CaGa₂Te₄ (space group P3₂21) | ML-r²SCAN+rVV10 | me*: 0.34 m₀
Sr₄V₂O₉ (space group P-3c1) | ML-r²SCAN | me*: 14.8 m₀
AgMg₂GaTe₄ (space group I-4) | ML-r²SCAN | me*: 0.211 m₀
Rb₂PdF₆ (space group P6₃mc) | ML-r²SCAN | me*: 8.0 m₀